Compound	Space group	Method	Remark	Result
Zn2MnNb3C	Fd-3m, #227	ML-DFT-r2SCAN	-	predicted band gap 0.00 eV
MoAg3F7	Cm, #8	ML-DFT-r2SCAN	without LO-TO splitting	maximum zone-center phonon frequency (no LO-TO splitting) 563 1/cm
Cd4Hf3TiO12	Cm	ML-DFT-HSE06	-	high-frequency dielectric constant 4.48
non-crystalline Si0.89Y0.11O0.973N0.648	-	ML-DFT-r2SCAN	a learned potential made the glass	formation energy per atom (ΔE_f) -2.16 eV per atom
Sr3Hf in contact with a-HfSiO4, interfacial oxygen 4.5 nm⁻²	-	ML-DFT-r2SCAN	a learned potential made the glass	work of separation W_sep without relaxation 2.55 J/m²
Er6LaCa2S6	P-1, #2	ML-r²SCAN+rVV10	-	ΔE_f -1.87 eV per atom
Fe2In6O	P21/c, #14	ML-r²SCAN+rVV10	-	K_0 60 GPa
non-crystalline 61.1ZnO·35.2BaO·3.6Bi2O3	-	ML-r²SCAN+rVV10	a learned potential made the glass	modulus of elasticity in tension 52.4 GPa